Formula; Symmetry; Theory; V_d
CsCeReN4; P21/m; ML-r²SCAN shifted to the HSE06 gap; 7.0
CaTi2PbO6; Amm2; ML-r²SCAN shifted to the HSE06 gap; 23.7
CaLaNiGaO5; Cm; ML-r²SCAN shifted to the HSE06 gap; 34.8
K4CaCd2GaF13; Amm2; ML-r²SCAN shifted to the HSE06 gap; 85
Yb(H2PO2)3; C2/m; ML-r²SCAN+rVV10 shifted to the HSE06 gap; 83
Cs2SnI5F; I4mm; ML-r²SCAN+rVV10 shifted to the HSE06 gap; 10.6
B3NO6; C2; ML-r²SCAN shifted to the HSE06 gap; 32.0
Li2CrP3O10; P2_1/c; ML-r²SCAN+U shifted to the HSE06 gap; 58.7
RbPaH2Cl8; P-1; ML-r²SCAN+rVV10 shifted to the HSE06 gap; 27.6
Te16H15NO3; Cmcm; ML-r²SCAN+rVV10 shifted to the HSE06 gap; 6.26
TiSnWO7; P21; ML-r²SCAN+rVV10 shifted to the HSE06 gap; 20.9
Li3P3HN9F2; Ccce; ML-r²SCAN shifted to the HSE06 gap; 54.4
calcium fluosilicate; R3m; ML-r²SCAN shifted to the HSE06 gap; 123
BaPb2Ti2O7; Imm2; ML-r²SCAN shifted to the HSE06 gap; 21.8
NaAgMn(CO3)(AsO4); P2_1; ML-r²SCAN+U shifted to the HSE06 gap; 9.8
CdC4N3H5Cl2; P-1; ML-r²SCAN+rVV10 shifted to the HSE06 gap; 30.4
LuMnF6; Fddd; ML-r²SCAN+U+rVV10 shifted to the HSE06 gap; 45.7
CoFe2Sc2O7; P6_3mc; ML-r²SCAN+U shifted to the HSE06 gap; 11.6
AsH25C20F20; P-1; ML-r²SCAN+rVV10 shifted to the HSE06 gap; 41.3
Na3GaY2O6; C2/m; ML-r²SCAN shifted to the HSE06 gap; 41.0
Cs3Na(SeO3)2; P-3m1; ML-r²SCAN shifted to the HSE06 gap; 39.9
Ba2CaS3; P2_1; ML-r²SCAN+rVV10 shifted to the HSE06 gap; 15.5
C5H6ClNbO5; P-1; ML-r²SCAN+rVV10 shifted to the HSE06 gap; 17.5
CaCr2As2O7; R32; ML-r²SCAN shifted to the HSE06 gap; 24.3